Predictions of a model fitted to DFT for materials that may not exist (not first-principles results):

At the ML-r²SCAN level, a neutral N vacancy in Y3In2Ga7N12 (I41md) (N-rich) shows a formation enthalpy of 1.31 eV.